Rough figures, taken from calculations and perturbed at random

1. AlN, Mg–Mg defect pair (Mg_Al–Mg_Al): approximate HSE06 transition level above valence band (-1/-2) 1.83 eV
2. ferroelectric orthorhombic HfO2, H–H defect pair (H_i–H_i): approximate HSE06 transition level above valence band (+2/0) 3.7 eV
3. alpha-quartz SiO2, Zr–vacancy defect pair (Zr_Si–V_Si): approximate HSE06 (remark: Zr_Si–v_Si(-2) can rearrange into a lower defect; Zr_Si–v_Si(-2) may not be converged; Zr_Si–v_Si can rearrange into a lower defect) transition level above valence band (-1/-2) 5.72 eV
4. 4H-SiC, O–O defect pair (O_C–O_i): approximate HSE06 transition level above valence band (+2/0) 0.56 eV
5. ordered Hf0.5Zr0.5O2 (space group Pc), Al–Y defect pair (Al_Zr–Y_Zr), an ordered alloy: approximate HSE06 transition level above valence band (0/-2) 1.48 eV
6. monoclinic ZrO2 (space group P21/c), vacancy of O next to a vacancy of Zr: approximate HSE06 (remark: the host may rearrange around v_O–v_Zr(+2); a lower state of v_O–v_Zr(+2) may be missing; the host may rearrange around v_O–v_Zr(+1)) transition level above valence band (+2/+1) 1.02 eV
7. monoclinic Ga2O3, Al–O defect pair (Al_Ga–O_i): approximate HSE06 transition level above valence band (+1/0) 1.33 eV
8. diamond (C), B-vacancy complex (B_C–V_C): approximate HSE06 (remark: B_C–v_C(-3) may not be converged) transition level above valence band (-2/-3) 5.3 eV